# Values estimated by a neural network

| formula | theory | remark | static dielectric constant |
|---|---|---|---|
| amorphous Y86Sc14 oxynitride with 12% N | ML-r2SCAN | a learned potential made the glass | 19.6 |
| amorphous Al-Si-In-Sn-O (cation ratio Al:Si:In:Sn = 34:32:25:9) | ML-r2SCAN | a learned potential made the glass | 8.9 |
| amorphous Zr-Ta-Hf-O (cation ratio Zr:Ta:Hf = 53:35:12) | ML-r2SCAN | a learned potential made the glass | 21.5 |
| amorphous Sn-Mg-Ga-O (cation ratio Sn:Mg:Ga = 66:24:10) | ML-r2SCAN | a learned potential made the glass | 13.6 |
| amorphous K-doped Al$_{2}$O$_{3}$ (24 cation % K) | ML-r2SCAN | a learned potential made the glass | 7.5 |
| amorphous Ga22Ge28Sb3Se47 | ML-r2SCAN | a learned potential made the glass | 17.7 |
| amorphous Sn-Al-In-O (cation ratio Sn:Al:In = 49:41:10) | ML-r2SCAN | a learned potential made the glass | 12.6 |
| amorphous Mg44Si34H22 at 2.112 g/cm³ | ML-r2SCAN | a learned potential made the glass | 14.1 |